Machine-learning estimates, not calculations

Within estimated HSE06 hybrid DFT, migration of the Y_Be–V_Be pair in wurtzite BeO (No. 186) (charge state -1) is found to have a migration barrier of 2.43 eV.